Compound & Symmetry & Case & Method & Remark & Result \\
\hline
Zn₃Fe₂In₄Te₁₂ & P31m & - & ML-r²SCAN+rVV10 & - & shear modulus μ 14.6 GPa \\
amorphous Zn53Si47 oxide & - & - & ML-r²SCAN+rVV10 & a learned potential made the glass & E-modulus 74 GPa \\
(Ce,Be)Ox-inserted amorphous SiO₂/HfO₂ (inserted cations: 75% Ce, 25% Be) & - & - & ML-DFT-r2SCAN & a learned potential made the glass; this method failed a lab check; the HfO2 is largely crystalline & ΔVth -0.424 V \\
non-crystalline Se₄₁Si₃₀Ge₁₈Te₁₁ & - & - & an ML model of a learned potential & - & ρ_mass 3.78 g cm⁻³ \\
α-In₂Se₃ monolayer (tetrahedral In down) contacted by Au(100) & - & - & ML-r²SCAN+rVV10 with HSE06 band edges & this method failed a lab check & ΦBn 0.42 eV \\
Hf₂Si/AlGaN₂(0001̄) metal-semiconductor junction & - & - & ML-r²SCAN with HSE06 band edges & this method failed a lab check & ΦBn 1.54 eV \\
InGa₃P₄ & Cm & neutral point defect V(P), P-rich & ML-DFT-r2SCAN & - & defect formation energy 3.05 eV \\
banalsite (Na₂BaAl₄Si₄O₁₆) & Iba2 & (100) surface plane & ML-DFT-r2SCAN & - & IP 6.53 eV \\
AgBC₂O₆(010) surface & C2 & - & ML-DFT-r2SCAN & - & surface formation energy 0.40 J/m² \\
fcc Rh(100) grown on rhombohedral Cs₂O(0001) & - & - & ML-r²SCAN+rVV10 & this method failed a lab check & ideal work of separation 0.74 J/m² \\
cubic ScPdSb(110)/orthorhombic Sb₂Se₃(100) & - & - & ML-r²SCAN+rVV10 with HSE06 band edges & - & VBO (ScPdSb − Sb₂Se₃) 1.10 eV \\
non-crystalline Ga₂O₃-SnO₂ (molar ratio 50.4:49.6) & - & - & ML-r²SCAN+rVV10 & a learned potential made the glass & E-modulus 128 GPa \\